Estimates for ideal, clean interfaces

| formula | theory | remark | work of separation [J/m²] |
|---|---|---|---|
| cubic LaS(100) covered by tetragonal Nb4N5(100) | ML-predicted r2SCAN+rVV10 | - | 1.87 |
| cubic ZnSe(110) covered by cubic Rb2TeCl6(110) | ML-predicted r2SCAN+rVV10 | - | 0.22 |
| Pm-3m RuAl(111) on P63/mmc Zn(10-10) | ML-predicted r2SCAN+rVV10 | - | 3.86 |
| cubic Be2C(111) covered by cubic AlAs(111)A | ML-predicted r2SCAN+rVV10 | - | 0.72 |
| rhombohedral CrGeTe3(0001) covered by cubic BAs(111)A | ML-predicted r2SCAN+rVV10 | - | 0.45 |
| CoAl(110) bonded to MgB-ended MgB2(10−14) | ML-predicted r2SCAN+rVV10 | this method has passed no lab check, and failed one on pairs that react | 2.6 |
| cubic PtIn2(110) covered by cubic Pd16S7(110) | ML-predicted r2SCAN+rVV10 | - | 2.49 |
| cubic Li(110) covered by hexagonal Zr(0001) | ML-predicted r2SCAN+rVV10 | - | 1.84 |
| monoclinic BaO2H2(001) covered by hexagonal YSi2(11-20) | ML-predicted r2SCAN+rVV10 | this method failed a lab check: work of separation | 0.76 |
| tetragonal SnO2(101) covered by hexagonal AgCoO2(0001) | ML-predicted r2SCAN+rVV10 | - | 1.89 |
| hexagonal Cd(0001) covered by hexagonal YSi2(10-10) | ML-predicted r2SCAN+rVV10 | - | 0.99 |
| orthorhombic KO(110) covered by cubic Pt(100) | ML-predicted r2SCAN+rVV10 | this method failed a lab check: work of separation | 1.16 |
| Pm-3n W(100) on R-3m CaCN2(11-20) | ML-predicted r2SCAN+rVV10 | this method failed a lab check: work of separation | 1.38 |
| orthorhombic PbZrO3(001) covered by tetragonal TiAlN2(001) [rock salt (100)] | ML-predicted r2SCAN+rVV10 | this method failed a lab check: work of separation | 3.1 |
| cubic CuI(110) covered by tetragonal LaCuOSe(102) | ML-predicted r2SCAN+rVV10 | - | 0.57 |
| Fm-3m TiN(100) on Pnnm OsP2(101) | ML-predicted r2SCAN+rVV10 | this method failed a lab check: work of separation | 1.96 |